Machine-learning estimates for materials that may not exist (not first-principles results).

With ML-HSE06 hybrid DFT, we obtain for K$_{4}$Hg$_{4}$Si$_{19}$ (I$\bar{4}$3m) a predicted E$_{gap}$ of 1.08 eV.

With ML-DD-RSH-CAM with spin-orbit coupling, we obtain for Li$_{2}$Ba$_{5}$Mg$_{3}$Br$_{18}$ (R$\bar{3}$) a predicted E$_{gap}$ of 6.65 eV.

With ML-HSE06 hybrid DFT, we obtain for Cs4Na2As2I9Br3 (I4/m) a predicted E$_{gap}$ of 2.40 eV.

Calculations on Ca$_{4}$Fe$_{4}$Sn$_{2}$Mo$_{2}$O$_{17}$ (P$\bar{1}$) with ML-HSE06 hybrid DFT yield a predicted E$_{gap}$ of 1.26 eV.

With ML-HSE06 hybrid DFT, we obtain for RbTaCl$_{6}$ (Cmmm) a predicted E$_{gap}$ of 3.66 eV.

Calculations on LaTa3O9 (Cmcm) with ML-HSE06 hybrid DFT yield a predicted E$_{gap}$ of 4.18 eV.

With ML-HSE06 hybrid DFT, we obtain for Na8Dy4Br15Cl5 (Cmmm) (remark: 4f levels left out) a predicted E$_{gap}$ of 5.28 eV.

Calculations on La3SbO7 (C2221) with ML-HSE06 hybrid DFT yield a predicted E$_{gap}$ of 4.72 eV.

Calculations on La$_{6}$Ti$_{3}$Te$_{7}$ (C222$_{1}$) with ML-HSE06 hybrid DFT yield a predicted E$_{gap}$ of 0.00 eV.

With ML-DD-RSH-CAM, we obtain for Bi$_{4}$As$_{4}$O$_{11}$S (P1) a predicted E$_{gap}$ of 3.42 eV.

With ML-HSE06 hybrid DFT, we obtain for Zn$_{15}$Hf$_{16}$RuO$_{48}$ (R3) a predicted E$_{gap}$ of 3.34 eV.

With ML-HSE06 hybrid DFT, we obtain for ordered K$_{4}$Mg$_{0.75}$Zn$_{0.25}$Ti$_{2}$O$_{7}$ (P$\bar{1}$) a predicted E$_{gap}$ of 5.36 eV.